Compound, Method, Remark, Dielectric constant κ (static)
non-crystalline Hf-Zr-Ti-Al-O (cation ratio Hf:Zr:Ti:Al = 31:26:22:21), ML-DFT (r2SCAN), a learned potential made the glass, 20
non-crystalline Si-Zr-Al-O (cation ratio Si:Zr:Al = 70:24:6), ML-DFT (r2SCAN), a learned potential made the glass, 6.3
non-crystalline Hf-Si-Ga-O (cation ratio Hf:Si:Ga = 71:20:9), ML-DFT (r2SCAN), a learned potential made the glass, 14
non-crystalline SiC₂.₁₃₆N₁.₄₀₉ (mass density 2.467 g cm⁻³), ML-DFT (r2SCAN), a learned potential made the glass, 10
"non-crystalline germanium-antimony-sulfur (7 at.% Ge, 22 at.% Sb and 71 at.% S)", ML-DFT (r2SCAN), a learned potential made the glass, 12
non-crystalline Ta-Y-O (cation ratio Ta:Y = 61:39), ML-DFT (r2SCAN), a learned potential made the glass, 19
non-crystalline Zr-Mg-Si-Y-O (cation ratio Zr:Mg:Si:Y = 50:21:18:11), ML-DFT (r2SCAN), a learned potential made the glass, 17
amorphous Fe41As35Ti18Si6 oxide, ML-DFT (r2SCAN), a learned potential made the glass, 12
non-crystalline La-Al-Si-Hf-O (cation ratio La:Al:Si:Hf = 43:27:19:11), ML-DFT (r2SCAN), a learned potential made the glass, 16
amorphous As58Y36Li6 oxide, ML-DFT (r2SCAN), a learned potential made the glass, 12
"non-crystalline lead-tellurium-selenium (39 at.% Pb, 29 at.% Te and 32 at.% Se)", ML-DFT (r2SCAN), a learned potential made the glass, 33
non-crystalline (Al₀.₆₉La₀.₂₄Bi₀.₀₇)₂O₃, ML-DFT (r2SCAN), a learned potential made the glass, 14
non-crystalline Si-Li-Hf-O (cation ratio Si:Li:Hf = 52:30:18), ML-DFT (r2SCAN), a learned potential made the glass, 7.3
non-crystalline P-Hf-Al-O (cation ratio P:Hf:Al = 43:30:27), ML-DFT (r2SCAN), a learned potential made the glass, 7.5
non-crystalline Si₂₄.₇W₁₁.₁O₂₇N₃₇.₂, ML-DFT (r2SCAN), a learned potential made the glass, 10
non-crystalline Hf-Nb-Ta-Y-O (cation ratio Hf:Nb:Ta:Y = 37:28:26:9), ML-DFT (r2SCAN), a learned potential made the glass, 19
amorphous Zn48Sn31In21 oxide, ML-DFT (r2SCAN), a learned potential made the glass, 15
non-crystalline Ta-Ti-Te-Nb-O (cation ratio Ta:Ti:Te:Nb = 62:16:12:10), ML-DFT (r2SCAN), a learned potential made the glass, 21
non-crystalline Mg-Si-B-O (cation ratio Mg:Si:B = 60:33:7), ML-DFT (r2SCAN), a learned potential made the glass, 8
non-crystalline Ta-Ti-Ba-Ge-O (cation ratio Ta:Ti:Ba:Ge = 61:17:11:11), ML-DFT (r2SCAN), a learned potential made the glass, 18
non-crystalline Ti-Zr-Nb-O (cation ratio Ti:Zr:Nb = 46:39:15), ML-DFT (r2SCAN), a learned potential made the glass, 27
amorphous Hf47Si29La24 oxynitride with 37% N, ML-DFT (r2SCAN), a learned potential made the glass, 19
non-crystalline Ba-Al-O (cation ratio Ba:Al = 69:31), ML-DFT (r2SCAN), a learned potential made the glass, 15
amorphous Al77B17Zr6 oxide, ML-DFT (r2SCAN), a learned potential made the glass, 8